Estimates for ideal, clean interfaces

crystal & functional & remark & result \\
\hline
CuPd (110) coating on ZrSi$_{2}$ (001) & surrogate r2SCAN+rVV10 & this method has passed no lab check, and failed one on pairs that react & interface separation energy 3.5 J m-2 \\
Ba(110) on V-ended VB2(0001) (aluminium diboride structure) & surrogate r2SCAN+rVV10 & this method has passed no lab check, and failed one on pairs that react & interface separation energy 1.8 J m-2 \\
ScAl$_{3}$ (100) on top of PdCoO$_{2}$ (01-15) & surrogate r2SCAN+rVV10 & - & work of separation per unit area 3.9 J m-2 \\
HfB$_{2}$ (10-11) on top of TiO$_{2}$ (110) [P4$_{2}$/mnm] & surrogate r2SCAN+rVV10 & this method failed a lab check: work of separation & work of separation per unit area 1.5 J m-2 \\
HoTl (100) on top of Ti$_{5}$Se$_{4}$ (110) & surrogate r2SCAN+rVV10 & - & work of separation per unit area 1.8 J m-2 \\
HfIr$_{3}$ (100) on top of RuTe$_{2}$ (100) & surrogate r2SCAN+rVV10 & this method failed a lab check: work of separation & work of separation per unit area 2.9 J m-2 \\
P63mc ZnS(0001)B on R-3m CdCl2(0001) & surrogate r2SCAN+rVV10 & - & work of separation per unit area 0.2 J m-2 \\
Zr$_{5}$Si$_{3}$ (0001) on top of Ni$_{3}$N (0001) & surrogate r2SCAN+rVV10 & - & work of separation per unit area 4.5 J m-2 \\
AlInN$_{2}$ (110) [wurtzite (10-10)] on top of SnO$_{2}$ (110) & surrogate r2SCAN+rVV10 & - & work of separation per unit area 1.4 J m-2 \\
Pnma SrCO3(001) on Pn-3m Cu2O(110) & surrogate r2SCAN+rVV10 & - & work of separation per unit area 1.3 J m-2 \\
Nb$_{2}$Se$_{3}$ (10-1) on top of SrTl (110) & surrogate r2SCAN+rVV10 & - & work of separation per unit area 1.1 J m-2 \\
Nb$_{3}$Sn (100) on top of GaP (110) & surrogate r2SCAN+rVV10 & this method failed a lab check: work of separation & work of separation per unit area 2.4 J m-2 \\
TiC (100) on top of RuGa$_{2}$ (001) & surrogate r2SCAN+rVV10 & this method failed a lab check: work of separation & work of separation per unit area 2.4 J m-2 \\
P42/mnm RuO2(101) on Pa-3 CoS2(100) & surrogate r2SCAN+rVV10 & - & work of separation per unit area 0.7 J m-2 \\
V (110) coating on B-terminated TaB$_{2}$ (0001) & surrogate r2SCAN+rVV10 & this method has passed no lab check, and failed one on pairs that react & interface separation energy 5.7 J m-2 \\
Cu$_{2}$S (100) on top of CuInS$_{2}$ (110) & surrogate r2SCAN+rVV10 & - & work of separation per unit area 0.7 J m-2 \\
HfSi$_{2}$ (001) on top of Ni$_{2}$Si (101) & surrogate r2SCAN+rVV10 & - & work of separation per unit area 3.5 J m-2 \\
AuSn (0001) on top of NiB (110) & surrogate r2SCAN+rVV10 & - & work of separation per unit area 2.2 J m-2 \\
Ta$_{2}$Ni (211) on top of K (111) & surrogate r2SCAN+rVV10 & - & work of separation per unit area 1.1 J m-2 \\
WP$_{2}$ (111) on top of MgSe (100) & surrogate r2SCAN+rVV10 & this method failed a lab check: work of separation & work of separation per unit area 0.6 J m-2 \\
TiRu (111) on top of Cu (100) & surrogate r2SCAN+rVV10 & - & work of separation per unit area 3.6 J m-2 \\
P42/mnm IrO2(100) on I41/a BaMoO4(112) & surrogate r2SCAN+rVV10 & this method failed a lab check: work of separation & work of separation per unit area 1.1 J m-2 \\
R-3c LaCuO3(01-12) on Im-3m Cr(100) & surrogate r2SCAN+rVV10 & - & work of separation per unit area 6 J m-2 \\
Pb (001) coating on MgGa$_{2}$O$_{4}$ (001) & surrogate r2SCAN+rVV10 & this method failed a lab check: a work of adhesion's change between two substrates & interface separation energy 0.4 J m-2 \\